Approximate values: calculated results with some random noise added.

With approximate DFT-HSE06, the segregation energy E_seg from the In0.25Ga0.75As interior for the Si-for-Ga or Si-for-In substitution at the heterointerface of In0.25Ga0.75As on (001)-oriented GaAs (areal density 1.56 × 10¹⁴ cm⁻²) is 0.0 eV.
If approximate DFT-r2SCAN is used for Zn in place of Al, Ga or In at the interface of In0.5Al0.5P on In0.5Ga0.5P(001) (1.55×10¹⁴ per cm²), the resulting segregation energy E_seg from the In0.5Ga0.5P interior is 0.0 eV.
Result for substitutional B on Ge or Si sites at the Si0.75Ge0.25/Si(110) interface (areal density 1.19 × 10¹⁴ cm⁻²) (remark: the alloy is an ordered stand-in), approximate DFT-HSE06 level, segregation energy E_seg from the Si0.75Ge0.25 interior: 0.04 eV.
When the Al0.25Ga0.75N/GaN(0001) heterojunction with an interfacial Cl interstitial (areal density 2.85 × 10¹⁴ cm⁻²) (remark: a nearly equal site gives another shift) is treated with approximate DFT-r2SCAN, the segregation energy E_seg from the GaN interior is about -0.1 eV.
Approximate DFT-HSE06 puts the segregation energy E_seg from the In0.5Ga0.5As interior for the In0.5Ga0.5As/InP(001) heterojunction with an interfacial F interstitial (areal density 1.43 × 10¹⁴ cm⁻²) at about -0.2 eV.
For a system consisting of interfacial N-site Se in the AlN/GaN(0001) heterostructure (areal density 2.85 × 10¹⁴ cm⁻²), the approximate DFT-HSE06 segregation energy E_seg from the AlN interior is about -0.8 eV.
What does approximate DFT-HSE06 give for the impurity energy at the interface relative to the Si interior of substitutional S on Ge or Si sites at the Si0.75Ge0.25/Si(001) interface (areal density 1.69 × 10¹⁴ cm⁻²) (remark: the alloy is an ordered stand-in)? -0.11 eV.
If approximate DFT-r2SCAN is used for the Si-for-Ga or Si-for-In substitution at the heterointerface of In0.5Ga0.5P on (001)-oriented GaAs (areal density 1.56 × 10¹⁴ cm⁻²), the resulting segregation energy E_seg from the In0.5Ga0.5P interior is about 0.2 eV.
The impurity energy at the interface relative to the Si interior obtained with approximate DFT-r2SCAN for substitutional As on Ge or Si sites at the Si0.5Ge0.5/Si(111) interface (areal density 0.65 × 10¹⁴ cm⁻²) (remark: the alloy is an ordered stand-in) is 0.02 eV.
If you need the impurity energy at the interface relative to the Ge interior for In in place of Ge or Si at the interface of Ge on Si(001) (1.69×10¹⁴ per cm²), approximate DFT-HSE06 gives about 0.0 eV.
If approximate DFT-r2SCAN is used for substitutional Bi on Ge or Si sites at the Si0.5Ge0.5/Si(001) interface (areal density 1.69 × 10¹⁴ cm⁻²) (remark: the alloy is an ordered stand-in), the resulting impurity energy at the interface relative to the Si interior is about -0.1 eV.
The approximate DFT-HSE06 prediction for the segregation energy E_seg from the GaSb interior of Be in place of Ga at the interface of InAs on GaSb(001) (1.33×10¹⁴ per cm²) is -0.07 eV.
System: B_Ge or B_Si at the Si0.5Ge0.5/Ge(001) heterointerface (areal density 1.55 × 10¹⁴ cm⁻²) (remark: the alloy is an ordered stand-in); functional: approximate DFT-HSE06; impurity energy at the interface relative to the Ge interior: 0.03 eV.
Property: impurity energy at the interface relative to the Si interior; system: the H interstitial at the interface between Si0.5Ge0.5 and the Si(001) substrate (areal density 1.69 × 10¹⁴ cm⁻²) (remark: the alloy is an ordered stand-in); approximate DFT-HSE06 value: 0.01 eV.
Q: What is the approximate DFT-r2SCAN impurity energy at the interface relative to the Ge interior for the Br interstitial at the interface between Si0.5Ge0.5 and the Ge(001) substrate (areal density 1.55 × 10¹⁴ cm⁻²) (remark: the alloy is an ordered stand-in)? A: -0.1 eV.
Checked the approximate DFT-r2SCAN segregation energy E_seg from the Si0.5Ge0.5 interior for substitutional Te on Ge or Si sites at the Si0.5Ge0.5/Si(110) interface (areal density 0.6 × 10¹⁴ cm⁻²) (remark: the alloy is an ordered stand-in) and got -0.07 eV.
For Br as an interstitial at the interface of Si0.5Ge0.5 on Si(110) (0.6×10¹⁴ per cm²) (remark: another sort of site lies lower; the alloy is an ordered stand-in), the impurity energy at the interface relative to the Si interior expected from approximate DFT-r2SCAN is about -0.2 eV.
